Machine-learning estimates, not calculations

ML-r²SCAN+rVV10 gives Au(001) on TiSi(210) (FeB structure) (remark: this method has passed no lab check, and failed one on pairs that react) a work of separation of 2.5 J/m2.
ML-r²SCAN+rVV10 gives Cmcm La3TaO7(110) on Pmn21 Ag3PS4(010) a work of separation of 0.9 J/m2.
ML-r²SCAN+rVV10 predicts that ScAl3(110) (Pm-3m) on ZrB2(11-20) (P6/mmm) has a work of separation of 3.3 J/m2.
ML-r²SCAN+rVV10 predicts that RuAl(110) on PtCoO2(01−12) (delafossite structure) (remark: this method has passed no lab check, and failed one on pairs that react) has a work of separation of 3 J/m2.
ML-r²SCAN+rVV10 gives TiGe2(111) (Fddd) on NiAs(10-10) (P63/mmc) a work of separation of 1.8 J/m2.
ML-r²SCAN+rVV10 gives Co(10-11) (P63/mmc) on Ru(10-11) (P63/mmc) a work of separation of 5 J/m2.
ML-r²SCAN+rVV10 predicts that Rh(111) (Fm-3m) on TaNi3(001) (Pmmn) has a work of separation of 4.8 J/m2.
ML-r²SCAN+rVV10 gives TaN(100) (Fm-3m) on YCo5(11-21) (P6/mmm) a work of separation of 3.2 J/m2.
ML-r²SCAN+rVV10 gives Co(0001) (P63/mmc) on LaSe(100) (Fm-3m) a work of separation of 2.1 J/m2.
ML-r²SCAN+rVV10 gives Sm(0001) (P63/mmc) on RbLuSe2(11-20) (R-3m) (remark: this method failed a lab check: work of separation) a work of separation of 1.1 J/m2.
ML-r²SCAN+rVV10 gives NbRu(101) (P4/mmm) on LuNiSb(110) (F-43m) (remark: this method failed a lab check: work of separation) a work of separation of 3.2 J/m2.
ML-r²SCAN+rVV10 gives LuS(100) (Fm-3m) on ZrH2(112) (I4/mmm) a work of separation of 1.4 J/m2.